Machine-learning estimates, not calculations

CuCl(100) grown on SiS2(010) / ML-estimated r²SCAN+rVV10 / work of separation: 0.4 J/m²
BaSnO3(100) grown on BiInO3(010) / ML-estimated r²SCAN+rVV10 / work of separation: 1.43 J/m²
HfH2(112) grown on RuO2(110) / ML-estimated r²SCAN+rVV10 / work of separation: 3.93 J/m²
BaZrN2(001) grown on SrHfO3(010) / ML-estimated r²SCAN+rVV10 / work of separation: 2.72 J/m²
PaN(111) grown on LaLuO3(001) / ML-estimated r²SCAN+rVV10 (remark: this method failed a lab check: work of separation) / work of separation: 2.16 J/m²
P-3m1 Ta2C(01-11) on R-3m BaTiF6(01-12) / ML-estimated r²SCAN+rVV10 (remark: this method failed a lab check: work of separation) / work of separation: 1.02 J/m²
tetragonal HfO2(001) grown on cubic CdSe(110) / ML-estimated r²SCAN+rVV10 / work of separation: 0.56 J/m²
Mo(100) grown on CaSe(100) / ML-estimated r²SCAN+rVV10 (remark: this method failed a lab check: work of separation) / work of separation: 1.33 J/m²
Pnma TiSi(110) on Cmcm Gd3NbO7(010) / ML-estimated r²SCAN+rVV10 (remark: this method failed a lab check: work of separation) / work of separation: 1.06 J/m²
Pt2Si3(0001) grown on TiRu(111) / ML-estimated r²SCAN+rVV10 / work of separation: 5.2 J/m²
K(110) grown on LaB6(111) / ML-estimated r²SCAN+rVV10 / work of separation: 0.84 J/m²
Sc5Si3(10-10) grown on Sb2S3(100) / ML-estimated r²SCAN+rVV10 (remark: this method failed a lab check: work of separation) / work of separation: 2.72 J/m²
Ta(110) grown on TaIr3(111) / ML-estimated r²SCAN+rVV10 / work of separation: 5.67 J/m²
HfB2(11-20) grown on Ba2NF(0001) / ML-estimated r²SCAN+rVV10 (remark: this method failed a lab check: work of separation) / work of separation: 1.31 J/m²
GaGeTe(0001) grown on Ba2ZrS4(001) / ML-estimated r²SCAN+rVV10 / work of separation: 0.28 J/m²
P-3m1 SiTe2(10-10) on P-6m2 ZrTe(11-20) / ML-estimated r²SCAN+rVV10 / work of separation: 1.65 J/m²
Fm-3m Ag(111) on P4/mmm NbRu(101) / ML-estimated r²SCAN+rVV10 / work of separation: 2.85 J/m²
Cmmm Nb5B6(010) on F-43m GaN(110) / ML-estimated r²SCAN+rVV10 (remark: this method failed a lab check: work of separation) / work of separation: 3.71 J/m²
Sn(100) grown on ErNiSb(110) / ML-estimated r²SCAN+rVV10 (remark: this method failed a lab check: work of separation) / work of separation: 1.56 J/m²
Pb(001) on a rock salt-structured KBr(001) substrate / ML-estimated r²SCAN+rVV10 (remark: this method failed a lab check: a work of adhesion's change between two substrates) / work of separation: 0.27 J/m²
Mo(110) on SrHfO3(001) (orthorhombic perovskite structure) / ML-estimated r²SCAN+rVV10 (remark: this method failed a lab check: a work of adhesion's change between two substrates) / work of separation: 1.94 J/m²
Ni(001) on a monoclinic tungsten trioxide-structured WO3(001) substrate / ML-estimated r²SCAN+rVV10 (remark: this method failed a lab check: a work of adhesion's change between two substrates) / work of separation: 1.16 J/m²
HgCdTe2(001) [zincblende (100)] grown on KBr(100) / ML-estimated r²SCAN+rVV10 / work of separation: 0.28 J/m²
TiPtGe(110) grown on Rb2Se(110) / ML-estimated r²SCAN+rVV10 / work of separation: 1.13 J/m²